Within ML-r2SCAN+rVV10, CsLaSiS4 in P21/m is found to have a mean electron mass of 1.38 m_e.
Within ML-r2SCAN+U, NaVO(AsO₄) in Pnma, orthorhombic is found to have a mean electron mass of 3.3 m_e.
Within ML-r2SCAN, Mo₂WSe₄Br₆O₂ in Pnma, orthorhombic is found to have a mean electron mass of 2.9 m_e.
Within ML-r2SCAN, Ca₂Ga₂GeS₇ in P1, triclinic is found to have a mean electron mass of 1.02 m_e.
Mg₃ScAs₂O₉ in Cm, monoclinic was studied in ML-r2SCAN+U, where its mean electron mass equals 2.52 m_e.
LaCuClO6 in C2 was studied in ML-r2SCAN, where its mean electron mass equals 12.9 m_e.
C₁₀H₁₁Hf₃O₃ in Cc, monoclinic was studied in ML-r2SCAN+rVV10, where its mean electron mass equals 7.3 m_e.
TlAgZn14S16 in Imm2 was studied in ML-r2SCAN, where its mean electron mass equals 0.230 m_e.
Within ML-r2SCAN, KPaN2 in R-3m is found to have a mean electron mass of 2.9 m_e.
NaBaAlWO₆ in P4/nmm, tetragonal was studied in ML-r2SCAN, where its mean electron mass equals 1.12 m_e.
Within ML-r2SCAN+U, SrMnCr₂O₈ in P3̄m1, trigonal is found to have a mean electron mass of 3.2 m_e.
Within ML-r2SCAN, NaGeO(PO₄) in C2/c, monoclinic is found to have a mean electron mass of 0.47 m_e.